crystal & symmetry & system & functional & result \\
\hline
Si$_{4}$H$_{20}$MnN$_{4}$Te$_{2}$ & C2/c & - & ML-r2SCAN+rVV10 & hole mass 10.0 m_e \\
Hg$_{2}$SeO$_{2}$F$_{2}$ & P2/c & - & ML-r2SCAN+rVV10 & hole mass 2.02 m_e \\
YSi2(As2O7)2 & C2/c & - & ML-r2SCAN+U & hole mass 8.5 m_e \\
RbKPaCl$_{6}$ & P-31c & - & ML-r2SCAN+rVV10 & hole mass 48 m_e \\
(NO)F·3HF & Cc & - & ML-r2SCAN+rVV10 & hole mass 21.8 m_e \\
Li$_{11}$HfP$_{5}$ & Cm & - & ML-r2SCAN & hole mass 0.76 m_e \\
Ag$_{4}$ClF$_{3}$ & Pmmn & - & ML-r2SCAN & hole mass 1.55 m_e \\
Ra$_{4}$Tm$_{2}$Np$_{2}$Cu$_{4}$S$_{13}$ & C2/m & - & ML-r2SCAN & hole mass 2.27 m_e \\
Rb$_{8}$CdH$_{2}$I$_{5}$Br$_{2}$ & P-1 & - & ML-r2SCAN+rVV10 & hole mass 14.3 m_e \\
ZnSbO$_{2}$Cl & P2$_{1}$/m & - & ML-r2SCAN+rVV10, averaged at 300 K & mean hole mass 1.23 mₑ \\
SrCuAlSe$_{3}$ & P2$_{1}$/m & carriers: holes & ML-HSE06 with spin-orbit coupling where it matters, averaged at 300 K, over all directions & mean hole mass in HSE06 0.68 mₑ \\
Ca$_{3}$PbO & Pm-3m & - & ML-r2SCAN & hole mass 0.125 m_e \\